Machine-learning estimates, not calculations

I4/mmm MoSi$_{2}$(001)/P$\bar{3}$m1 Sb$_{2}$Te(0001) stack; ML-estimated r2SCAN+rVV10; work of separation: 0.89 J/m²
I41md NbAs(001) on I4/mcm Cr5B3(001); ML-estimated r2SCAN+rVV10; work of separation: 5.34 J/m²
Fm-3m ScB12(100) on Fm-3m Cu(100); ML-estimated r2SCAN+rVV10; work of separation: 3.48 J/m²
P$\bar{3}$m1 SrZn$_{2}$P$_{2}$(0001)/P$\bar{3}$m1 MgI$_{2}$(0001) stack; ML-estimated r2SCAN+rVV10; work of separation: 0.32 J/m²